To the reader: each result here is what a machine-learned model estimates the named functional would give, not a calculation or measurement. Some random noise has been added.

The table lists the ML-r2SCAN interface segregation energy for one Pd atom in an interstitial position where CaGe meets Si(110) (remark: an idealized interface) as about -1.71 eV.
With exchange and correlation described by ML-r2SCAN+rVV10, the relaxed separation work for Al3Sc(111) on WSi2(001) (molybdenum disilicide structure) with N at 13.4 atoms per nm² between them (remark: this method has passed no lab check, and failed one on pairs that react) is 1.9 J/m².
Turning to Cu(001) in contact with TiN(001) (rock salt structure) across an interface containing 1.0e15 O atoms per square centimetre (remark: not checked against measurements), the ML-r2SCAN relaxed work of separation amounts to 1.9 J/m2.
The predicted binding energy (neutral pair relative to its separate neutral parts, positive if bound) for the nearest-neighbour pair of Bi at a site normally held by Si and Al at an interstitial site in silicon, using ML-HSE06, is 0.1 eV.
For a defect pair in TiO2 (P42/mnm) with Na substituting for Ti next to Cr at an interstitial site, the pairing energy (isolated neutral defects minus neutral pair, positive if bound) expected from ML-HSE06 is 5.3 eV.
For the relaxed separation work for Bi(0001) in contact with baddeleyite-type ZrO2(001) across an interface containing 12.1 N atoms per square nanometre (remark: this method failed a lab check: a work of adhesion's change between two substrates), the ML-r2SCAN+rVV10 value is 0.4 J/m2.
For a system consisting of the Cd(0001)/B-ended aluminium diboride-type ScB2(11-21) stack with N impurities at 1.3e15 cm⁻² between the layers (remark: not checked against measurements), the ML-r2SCAN relaxed separation work (lower of the values for leaving the impurity on the film or on the substrate) is 0.7 J/m².
Checked the ML-HSE06 binding energy (drop in energy from two distant neutral defects to one neutral pair) for C at a site normally held by Ge and Cd occupying one Ge site on neighbouring sites in SiGe, ordered as zinc blende (the real alloy is random) and got about 0.5 eV.
The ML-r2SCAN number for the interface segregation energy of an extra Ni atom between lattice sites at the Si(001) face beneath a layer of amorphous Hf0.6Mg0.4O1.6 (remark: an idealized interface; a learned potential made the glass) is -0.04 eV.
The ML-HSE06 prediction for the pair binding energy of W on the Ge sublattice in the first coordination shell of a single S interstitial in Ge (Fd-3m) (remark: all defects neutral) is 1.9 eV.
For a system consisting of a pair of adjacent defects in zinc-blende GaAs comprising the Se-on-As substitution and an extra H atom between lattice sites (remark: all defects neutral), the ML-HSE06 pair binding energy is 0.2 eV.
The ML-r2SCAN prediction for the dopant segregation energy (positive if the dopant prefers the semiconductor interior to every interface site) of interstitial W at the buried interface of Os (hcp)-covered SiGe(001) (remark: an idealized interface) is -2.7 eV.
[ML-HSE06] The defect-defect binding energy for a defect pair in SiGe with Be on the Ge sublattice next to the N_i defect (remark: all defects neutral) is about 2.4 eV.
With ML-r2SCAN, the relaxed work of adhesion for Cu2O(111) (cuprite structure) coated with CuAu(101), with an amount of O equivalent to 0.38 ML at the boundary (remark: not checked against measurements) is 0.7 J/m2.
Q: What is the ML-HSE06 binding energy (neutral pair relative to its separate neutral parts, positive if bound) for a pair of adjacent defects in SiGe (F-43m) comprising the C_Ge substitutional defect and the In_Si substitutional defect? A: about 0.7 eV.
With exchange and correlation described by ML-HSE06, the binding energy for a single F interstitial immediately neighbouring W at an interstitial site in zinc-blende BAs (remark: all defects neutral) is 0.89 eV.
For the Ta interstitial and B occupying one Ge site side by side in SiGe, ordered as zinc blende (the real alloy is random), ML-HSE06 gives the defect-pair binding energy (all species neutral, positive for attraction) as about 1.23 eV.
